These calculated values have been blurred a little, so none is exact

Crystal	Space group	System	Method	Binding energy (Fermi energy at mid-gap, positive = bound) [eV]
HfO2	Pca21	C on O's site next to Y on Hf's site	approximate HSE06	0.98